# Approximate values from a learned model for known or invented materials (not first-principles results)

Within ML-r²SCAN, Ta8Ga42FePt7Au14 (P-421m) is found to have an incompressibility of 130 GPa.

Within ML-r²SCAN+rVV10, amorphous Si71Zr10Al9B10 oxide (remark: a learned potential made the glass) is found to have a volumetric mass density of 2.48 g/cc.

Within ML-r²SCAN, Pu2Fe3CoGe4 (I4/mmm, No. 139) is found to have an incompressibility of 99 GPa.

Pt2AgIn4 (R-3m, No. 166) was studied in ML-r²SCAN, where its shear modulus of elasticity equals 22.4 GPa.

Within ML-r²SCAN with hybrid band edges, amorphous Zr0.7Y0.3S1.13N0.48 on 4H-SiC (remark: a learned potential made the glass; this method failed a lab check) is found to have an electron injection barrier of -0.22 eV.

Within ML-r²SCAN, RbSn (I41/acd, No. 142) is found to have a CBM effective mass of 0.51 mₑ.

Cs2TiMo3O12 (C2, No. 5) was studied in ML-r²SCAN+rVV10, where its predicted band gap equals 3.63 eV.

ML lead iodide in contact with dicalcium nitride was studied in ML-r²SCAN+rVV10 with HSE06 band edges (remark: this method failed a lab check), where its φBn equals 0.85 eV.

Within ML-r²SCAN, the (10-2) surface plane of Na2SrF4 (P21/c, No. 14) is found to have a surface energy σ of 0.46 J m-2.

Within ML-r²SCAN, La3Ni on an a-ZrO2 substrate (remark: a learned potential made the glass) is found to have a work of separation W_sep without relaxation of 3.78 J m-2.

Within ML-r²SCAN+U, Cu2InWO6 (P1, No. 1) is found to have an effective mass of a hole (m*h) of 6.9 mₑ.

Within ML-HSE, the (110) surface of GdNbO4 (C2/c) (from the bulk band edges) is found to have a valence band maximum below the vacuum level of 6.26 eV.

Be5Zn7Te3S9 (P-6, No. 174) was studied in ML-r²SCANh, where its ε∞ equals 5.67.

Within ML-r²SCAN, the chromium monoboride/indium phosphide (100) contact is found to have an interfacial energy of 1.72 J m-2.

Within ML-r²SCAN, quasi-harmonic to first order, Ti3Ir (Pm-3n, No. 223) is found to have a r²SCAN orientation-averaged coefficient of linear thermal expansion at 300 K of 7.3 ppm/K.

A neutral S vacancy defect in Ba2AgZrS5 (Cmc21, No. 36) (S-rich) was studied in ML-r²SCAN, where its formation energy E_f equals 0.01 eV.